Machine-learning estimates, not calculations

At the surrogate hybrid DFT (HSE06) level, a scandium dopant on an aluminum site neighboring an antimony dopant on an aluminum site (Sc_Al–Sb_Al) in θ-Al2O3 [No. 12] (remark: shallow levels aren't counted) shows an E_CBM - E(+2/0) of 2.84 eV.